Machine-learning estimates, not calculations

Q: What does ML-predicted r²SCAN+rVV10 give for P63/mcm Sc5Si3(10-10) on R-3m RbTbS2(10-14) (remark: this method failed a lab check: work of separation)?
A: The work of separation is 1.4 J/m².